Estimates, from a fitted model

Columns: ML-estimated bandgap [electron volts]; ML-estimated mean atomic volume [Å³ per atom]; ML-estimated formation enthalpy [eV/atom]
CoSbSe = 0.41 18.25 -0.37
Zn₂RbBCl₂Se₃ = 4.19 27.6 -1.10
Ho₃Se₂NO₁₁ = 4.20 13.57 -2.26
Y₂.₉₄Sm₀.₀₆Fe₅O₁₂ = 2.02 11.85 -2.59
ScTe₄HgSb = 0.58 31.0 -0.57
BaRbPS₄ = 3.94 28.1 -1.44
TaRb₃S₄ = 3.35 32.4 -1.44
CuBaAsSe₃ = 1.64 26.5 -0.92